Machine-learning estimates, not calculations

According to ML-predicted HSE06, an As_O substitution next to substitutional B on the Si sublattice in α-quartz SiO2 (remark: shallow levels aren't counted) has a E(+2/+1) − E_VBM of 1.38 eV. According to ML-estimated HSE06, the nearest-neighbour configuration of the Cu-on-Mg substitution and one Cu atom in place of a host Mg atom in rock-salt MgO (remark: shallow levels aren't counted) has a -1/-2 level relative to the VBM of 4.24 eV. According to ML-HSE06, a vacancy of O next to interstitial Co in α-Al2O3 [R-3c] (remark: shallow levels aren't counted) has a thermodynamic charge transition level (+2/+1) from the valence band of 3.72 eV. At the ML-HSE06 level, P on O's site next to Si on Y's site in bixbyite Y2O3 (remark: shallow levels aren't counted) shows a transition level for 0/-2 relative to the VBM of 5.01 eV. According to ML-estimated HSE06, As on N's site next to interstitial Mn in 2H-AlN (remark: shallow levels aren't counted) has a transition level above valence band (+3/+2) of 1.03 eV. At the ML-HSE06 level, the Si_In substitutional defect directly beside the Ga_P substitutional defect in zinc-blende InP (remark: shallow levels aren't counted) shows a E(+2/+1) − E_VBM of 0.16 eV. According to ML-estimated HSE06, the oxygen vacancy next to a Ni_i interstitial in monoclinic HfO2 (remark: shallow levels aren't counted) has a +4/+3 level, VBM-referenced of 1.65 eV. According to ML-HSE06, a vacancy of Si next to interstitial H in sinoite (Si2N2O) (remark: shallow levels aren't counted) has a ε(-1/-2) − E_V of 2.89 eV. According to ML-estimated HSE06, one Se atom in place of a host S atom with Li on the W sublattice as its nearest neighbour in bulk 2H-WS2 (remark: shallow levels aren't counted) has a 0/-1 ionization level above the VBM of 0.24 eV. According to ML-estimated HSE06, As on the Zr sublattice directly beside the La-on-Zr substitution in monoclinic ZrO2 (remark: shallow levels aren't counted) has a transition level above valence band (0/-2) of 3.43 eV. At the ML-predicted HSE06 level, Si replacing a Ga atom paired with Ta replacing a Zn atom in InGaZnO4 [P2/m] (an ordered alloy) (remark: shallow levels aren't counted) shows a transition level for +3/+2 relative to the VBM of 2.44 eV. According to surrogate HSE06, nickel on the lanthanum site beside substitutional germanium on the lanthanum sublattice in hexagonal La2O3 (remark: shallow levels aren't counted) has a +1/0 thermodynamic level (from VBM) of 1.14 eV. According to ML-HSE06, Mn at an interstitial site and the Ni_i defect side by side in silicon (remark: shallow levels aren't counted) has a transition level for +2/+1 relative to the VBM of 0.3 eV. At the surrogate HSE06 level, the 1NN complex of F at a site normally held by O with S substituting for O in bixbyite In2O3 [Ia-3] (remark: shallow levels aren't counted) shows a (+3/+1) level measured from the valence band maximum of 1.23 eV. According to ML-estimated HSE06, the Mn_Hf substitutional defect directly beside the Ge_Hf substitutional defect in HfZrO4 [Pc] (an ordered alloy) (remark: shallow levels aren't counted) has a location of ε(+1/0) above the valence band edge of 1.1 eV. At the ML-predicted HSE06 level, the Fe_Ga-Y_Ga complex in wurtzite GaN (remark: shallow levels aren't counted) shows a transition level above valence band (+1/0) of 0.06 eV.